Calculated results with some random noise added

- ZnGaInO4 in P2/m, tin–tin defect pair (Sn_In–Sn_Ga), an ordered alloy: approximate HSE06 binding energy Eb (energy cost of separating the pair) for p-type limit, EF = Ev 0.12 eV
- monoclinic HfO2 in P2_1/c, sulfur–aluminum defect pair (S_O–Al_Hf): approximate HSE06 (remark: a level of Al_Hf–S_O may be missing) binding energy Eb (energy cost of separating the pair) for EF = Ev + Eg/2 1.18 eV
- WC-type TaN in P-6m2, tantalum-vacancy-assisted migration of tantalum-site silver: approximate r2SCAN E_mig within the (0 0 1) plane 3.11 eV
- BN in F-43m, silicon–magnesium defect pair (Si_B–Mg_B): approximate HSE06 (remark: at or just beyond a band edge in HSE06) charge-state transition level (0/2−) under the CBM -0.14 eV
- C in Fd-3m, nitrogen–boron defect pair (N_C–B_C): approximate HSE06 binding energy Eb (energy cost of separating the pair) for p-type limit, EF = Ev 2.3 eV
- bixbyite In2O3 in Ia-3, nitrogen–gallium defect pair (N_O–Ga_In): approximate HSE06 (remark: the host may rearrange around Ga_In–N_O(+4)) charge-state transition level (4+/3+) referenced to the VBM 0.38 eV
- beta-Si3N4 in P63/m, Mg on Si's site next to O on N's site: approximate HSE06 charge-state transition level (0/−) referenced to the VBM 0.72 eV
- ZrSiO4 in I41/amd, vacancy of Si next to interstitial H: approximate HSE06 (remark: the host may rearrange around v_Si–H_i(+1); the host may rearrange around v_Si–H_i(0)) charge-state transition level (+/0) referenced to the VBM 1.44 eV